VCu2Si4 [P-1] by ML-DFT-r2SCAN -> ħω_p 2.98 eV